## CuIn2Se4 [P-42m, tetragonal]
ML-r²SCAN+rVV10 results
ε″ (interband, 1 eV): 2.09

## Zn2BiAg [P4/mmm, tetragonal]
ML-DFT-r2SCAN results
ε″ (interband, 1 eV): 46.5

## Zr2Ti3AlIn2Sn6 [P-6m2]
ML-DFT-r2SCAN results
ε″ (interband, 1 eV): 34.4

## ordered Hf0.25Zr0.75Ge [Pm, monoclinic]
ML-DFT-r2SCAN results
ε″ (interband, 1 eV): 38.5